Task: estimate the ML-DFT-r2SCAN result for a-Se61Ge23As12S4 (remark: a learned potential made the glass).
Answer: ε(0) 8

Q: What does ML-DFT-r2SCAN give for a-Se37Si25In23Te15 (remark: a learned potential made the glass)?
A: The ε(0) is 15.